Surrogate-model predictions for real and hypothetical materials (not simulated directly):

monoclinic ErMoO4Cl (C2/m, monoclinic), evaluated at temperature T = 300 K / ML-DFT (r2SCAN) / lattice thermal conductivity in 100 nm grains: 1.68 W/(m K)
orthorhombic AlSi2C2N (Pmn21, orthorhombic) / ML-r2SCAN + SOC / r2SCAN gap with the coupling: 2.72 eV